Estimates for ideal, clean interfaces

Within surrogate r2SCAN+rVV10, I4/mmm In(101) on P-3m1 NiTe2(0001) is found to have a work of separation of 0.72 J/m².
Within surrogate r2SCAN+rVV10, the tetragonal WSi2(001)/cubic RbCl(100) interface (remark: this method failed a lab check: work of separation) is found to have a work of separation of 0.36 J/m².
Within surrogate r2SCAN+rVV10, the face-centered cubic Rh(100)/orthorhombic YCuS2(100) interface (remark: this method failed a lab check: work of separation) is found to have a work of separation of 2.25 J/m².
the A15 W(110)/cubic ZrIr3(111) interface was studied in surrogate r2SCAN+rVV10, where its work of separation equals 5.36 J/m².
Within surrogate r2SCAN+rVV10, Fm-3m Co(100) on R-3m Ba2NF(10-14) (remark: this method failed a lab check: work of separation) is found to have a work of separation of 1.82 J/m².
Within surrogate r2SCAN+rVV10, the hexagonal NbN(10-11)/CuAu-type NbIr(101) interface is found to have a work of separation of 3.97 J/m².
the monoclinic Sr2Ru3O10(10-1)/orthorhombic SiS2(010) interface was studied in surrogate r2SCAN+rVV10 (remark: this method failed a lab check: work of separation), where its work of separation equals 0.47 J/m².
Within surrogate r2SCAN+rVV10, the cubic Co3O4(100)/cubic RuS2(100) interface is found to have a work of separation of 2.06 J/m².